According to ML-r2SCAN with HSE06 band edges, Ta5B6/ZnO(0001) (remark: this method failed a lab check) has a Schottky barrier to the valence band of 3.01 eV.
According to ML-r2SCAN with HSE06 band edges, PdTe on InGaP2(110) (remark: this method failed a lab check) has a Schottky barrier to the valence band of 0.69 eV.
At the ML-r2SCAN with HSE06 band edges level, Rh2Sn/6H-SiC(0001) (remark: this method failed a lab check) shows a Schottky barrier to the valence band of 1.66 eV.
According to ML-r2SCAN with HSE06 band edges, Co3B on Ge(001) (remark: this method failed a lab check) has a Schottky barrier to the valence band of 0.10 eV.
At the ML-r2SCAN with HSE06 band edges level, W/diamond(110) (remark: this method failed a lab check) shows a Schottky barrier to the valence band of 0.99 eV.
According to ML-r2SCAN with HSE06 band edges, NbPt2/InGaAs2(110) (remark: this method failed a lab check) has a Schottky barrier to the valence band of 0.59 eV.
At the ML-r2SCAN with HSE06 band edges level, VCoSi/3C-SiC(110) (remark: this method failed a lab check) shows a Schottky barrier to the valence band of 1.70 eV.
According to ML-r2SCAN with HSE06 band edges, ScNi2/Si(001), with interfacial Ba (remark: this method failed a lab check) has a Schottky barrier to the valence band of 0.84 eV.
According to ML-r2SCAN with HSE06 band edges, PdSb/Si(111) (remark: this method failed a lab check) has a Schottky barrier to the valence band of 0.47 eV.
At the ML-r2SCAN with HSE06 band edges level, ZrZn2/AlGaSb2(001) (remark: this method failed a lab check) shows a Schottky barrier to the valence band of 0.43 eV.
At the ML-r2SCAN with HSE06 band edges level, WNi4 on AlGaN2(0001) (remark: this method failed a lab check) shows a Schottky barrier to the valence band of 2.26 eV.
At the ML-r2SCAN with HSE06 band edges level, Nb3Sn/F-terminated diamond(001) (remark: this method failed a lab check) shows a Schottky barrier to the valence band of 4.41 eV.